Compound  Space group  Case  Functional  Remark  Result
La(001)/BaSO₄(001)  -  -  ML-r2SCAN+rVV10  this method failed a lab check  work of separation 0.68 J/m²
C₂₂H₂₄Er₂O₁₆  #2  -  ML-r2SCAN+rVV10  -  mean electron effective mass 8.1 electron masses
monoclinic Te₂O₅(001) with a cubic YIr₂(111) overlayer  -  -  ML-r2SCAN+rVV10  this method failed a lab check  work of separation 3.58 J/m²
Zn₈Al₅N₁₀Br  #74  Al-on-N antisite defect  ML-HSE  further charges may be stable  transition level above valence band (+1/0) 2.24 eV
TaNi₁₅Ge₄  #132  -  ML-r²SCAN  -  resistivity at 300 K 46.4 μΩ cm
Cs₄K₂BiP  #187  temperature: 300  ML-r2SCAN+rVV10  -  mean lattice thermal conductivity with one isotope of each element at 300 K by the Boltzmann equation in r2SCAN 0.40 W/(m K)
amorphous As39Si17Se20S24  -  -  ML-r2SCAN+D3  a learned potential made the glass  formation energy -0.21 eV/atom
amorphous Zr63Ca32P5 oxide  -  -  ML-r²SCAN  a learned potential made the glass  static dielectric constant 18.7
NiAs2O  P21/m  neutral As vacancy, As-rich  ML-r²SCAN  -  formation energy 1.43 eV
junction between In₀.₃₇₅Ga₀.₆₂₅As₀.₃₇₅P₀.₆₂₅ and In₀.₃₇₅Al₀.₀₆₂₅Ga₀.₅₆₂₅As₀.₆₂₅P₀.₃₇₅ grown on In₀.₀₆₂₅Ga₀.₉₃₇₅As(001)  -  -  ML-HSE06 + spin-orbit coupling  this method failed a lab check  electron barrier from the first layer into the second -0.06 eV
Pd(111) on SrO(001) (rock salt structure)  -  -  ML-r2SCAN+rVV10 with HSE06 band edges  -  electron barrier 2.85 eV
Cu₂GeO₃  #59  -  ML-r2SCAN+U  -  formation energy -1.07 eV per atom
Ir₂FeCr (211)  #225  -  ML-r²SCAN  -  surface energy 2.66 J/m²
Co₂TaN₃ (100)  #36  -  ML-r²SCAN  -  ionization potential 4.78 eV
CsMnZr₆I₁₄  #64  -  ML-HSE  -  predicted band gap 1.57 eV
CdAlSiAs₃ (010)  #9  -  ML-r²SCAN  -  surface energy 0.63 J/m²